Estimates, from a fitted model

Columns: ML-estimated electron affinity EA [eV]; ML-estimated enthalpy of formation [eV/at.]; ML-estimated band gap [eV]
P2S5 | 3.61 -0.24 3.1
BaCd2Hg2S5 | 3.94 -0.86 2.0
I2KSbSe | 3.50 -0.75 1.7
SrAg2SnS4 (space group P3_1, No. 144) | 4.23 -0.86 1.6
CsC (space group Pm-3m) | 0.79 0.00 4.2
RbSnCl3 | 2.70 -1.59 3.4
Zn0.66Cu0.34O | 3.98 -1.42 2.1
SSe3Zn4 | 3.92 -0.91 2.8
BiRhS | 4.53 -0.49 0.48
OH6NCaCl3 | 1.58 -1.25 6.6
Cs0.96Na0.04Au | 1.64 -0.33 2.3
Na12Mn2Si3Te14 | 3.04 -0.79 1.9
HfP0.85As0.15N3 | 2.58 -1.14 3.3
SnSe0.6O1.4 | 4.55 -1.44 2.0
Na4CdSb2 | 2.75 -0.43 1.1
CuHgP4C4O4 | 4.04 -0.52 2.5